Rough figures, taken from calculations and perturbed at random

We ran approximate HSE06 on N on the O site paired with Si substituting for Hf in monoclinic HfO2 and found that its E_C − ε(+3/+2) is 3.56 eV.

We ran approximate HSE06 on the Mg_Si-F_i complex in 4H-SiC and found that its transition level above valence band (0/-1) is 0.66 eV.

We ran approximate HSE06 on a complex of substitutional Se on the As site and the C-on-As substitution at nearest-neighbour separation in zinc-blende GaAs and found that its E_B (neutral) is 1.69 eV.

When the Te_Si-Cl_i complex in Si-I is calculated with approximate HSE06 (remark: Te_Si–Cl_i(+3) is lower with its parts further apart; at or just beyond a band edge in HSE06), the thermodynamic charge transition level (+3/+1) from the valence band is -0.13 eV.